Estimates for ideal, clean interfaces

| crystal | method | work of separation [J m-2] |
|---|---|---|
| YMg (100) (Pm-3m) grown on radium (110) (Im-3m) | ML-predicted r2SCAN+rVV10 | 0.95 |
| barium metasilicate (001) (P212121) grown on Ag2BaS2 (10-11) (P-3m1) | ML-predicted r2SCAN+rVV10 | 0.5 |